amorphous Si72Al16Co12 oxynitride with 20% N was studied in ML-r2SCAN+rVV10 (remark: a learned potential made the glass), where its gravimetric density equals 2.77 g/cc.